{"formula": "Ba3 H2 O6 Si2", "sg": "P3, No. 143", "xc": "ML-r2SCAN+rVV10 and r2SCAN", "polaron mass for holes [m0]": 15.5}